A fitted model's guesses for possibly hypothetical materials (not calculations)

ML-HSE predicts that PtAuTeO6 [C2/c] has a predicted band gap of 1.46 eV. ML-r²SCAN gives Sc2Si2S7 [C2] a static permittivity of 10.9. ML-r²SCAN predicts that Ba4Sr2B3I3O9 [P-3m1] has an electronic permittivity of 3.26. an ML model of a dielectric-dependent hybrid + spin-orbit coupling gives La0.5Bi0.5GaO3/PbTiO3 on BiInO3(001) (remark: this method failed a lab check) an electron barrier from the first layer into the second of -1.02 eV. ML-r2SCAN+rVV10 predicts that Ba3(P2S6)S [P63] has a shear modulus of 14.9 GPa. ML-r2SCAN+rVV10 gives hafnium oxydifluoride (HfOF2) [C2221] a shear modulus of 75 GPa. ML-r²SCAN gives the (001) facet of ScRhAl intermetallic [I4mm] an adsorption energy of H by r2SCAN of -0.60 eV. ML-r²SCAN gives Ca3La4Y2H21 [I4/mmm] a plasma frequency of 2.16 eV. ML-HSE06 on a learned potential's paths predicts that Hg migration by the vacancy mechanism in HgTe [F-43m] (charge: 2, path: the easiest) has a migration barrier of 0.94 eV. ML-DD-RSH-CAM with spin-orbit coupling predicts that Ba3CaZn3Cu2Hg9Te17 [Pc] has a predicted band gap of 1.15 eV. ML-r2SCAN+rVV10 with HSE06 band edges gives the 1L-BiOI/PdTe2 interface (remark: this method failed a lab check) an electron barrier of -0.06 eV. ML-r2SCAN+rVV10 with HSE06 band edges predicts that the 1L-Bi2Te3/Td-WTe2 interface (remark: this method failed a lab check) has an electron barrier of -0.25 eV. ML-r2SCAN+rVV10 with HSE06 band edges predicts that monolayer Bi2Te3 on VS2 (remark: this method failed a lab check) has an electron barrier of 0.26 eV. ML-r2SCAN+rVV10 predicts that Sn23Ge8RuTe32 [Cm] has a shear modulus of 22.3 GPa. ML-r²SCAN predicts that barium calcium titanium oxide (BaCa3Ti4O12) [I4mm] has a predicted band gap of 2.43 eV. ML-HSE predicts that barium chromium oxide (Ba2Cr2O5) [Ima2] has an electronic permittivity of 4.43. ML-r2SCAN+rVV10 gives Ge0.91Si0.09O1.13N0.58 glass (remark: a learned potential made the glass) a formation energy of -1.26 eV/atom. ML-r2SCAN+rVV10 predicts that a RaTaTiFeAsSe5(20-1) slab [C2] has a work function of 4.59 eV. ML-r²SCAN predicts that Mg2VGa2Ag3Pd4 [Pmmm] has a plasma frequency of 3.51 eV. ML-r²SCAN predicts that the (0001) surface of MnSnTeO6 [P-31c] has a surface energy of 0.74 J/m². ML-r2SCAN+rVV10 gives Si0.8Al0.2O1.43N0.31 glass (remark: a learned potential made the glass) a density of 2.52 g/cm³. ML-r2SCAN+rVV10 gives magnesium tantalum nitride (Mg2TaN3) [C2/c] a shear modulus of 95 GPa. ML-r²SCAN gives Ba2PO4 [P-1] a mean electron mass of 1.46 electron masses. ML-r2SCAN+rVV10 predicts that orthorhombic Sr2Ta2O7(010) on a hexagonal ScAl3C3(10-12) substrate, coincidence cell 2 (remark: this method failed a lab check) has a work of separation of 1.34 J/m². ML-r2SCAN with HSE06 band edges gives a film of YRh2 on Si(110), with interfacial Te (remark: this method failed a lab check) an electron barrier of 0.42 eV. ML-r²SCAN gives the (112) facet of Ti5RuIr4 intermetallic [P4/mmm] a surface energy of 2.20 J/m². ML-r2SCAN+rVV10 gives a neutral Sr vacancy in Sr5As2S2 [C2/m] (Sr-rich) a defect formation energy of 3.92 eV. ML-r2SCAN+rVV10 predicts that P63/mmc InTi4Sb3(0001) on P4/nmm LaCuOSe(101) (remark: this method failed a lab check) has a work of separation of 1.78 J/m². an ML model of the study of a defect (r2SCAN+rVV10, against HSE06's band edges) predicts that an interstitial hydrogen atom (H_i) in Zn2SnSiAs4 [I-4] (remark: further charges may be stable) has a defect's formation energy in mid-gap, under the growth that favours it of 1.81 eV. ML-HSE06 + spin-orbit coupling predicts that In0.5625Al0.125Ga0.3125Sb/In0.5Al0.0625Ga0.4375As on GaSb(001) (remark: this method failed a lab check) has an electron barrier from the first layer into the second of -0.76 eV. ML-r²SCAN gives the (010) facet of RhCr2 intermetallic [Cmcm] a surface energy of 2.24 J/m². ML-r2SCAN+rVV10 gives tetragonal ZrO2(101) on a tetragonal Ga2AsP(100) [zincblende (110)] substrate (remark: this method failed a lab check) a work of separation of 0.92 J/m².